Estimates, from a fitted model

Re: ML-estimated θ_D of SiMnNi$_2$
It's 330 K.
Take the ML-estimated Debye temperature of Co1.6Fe0.4CrGa to be 485 K.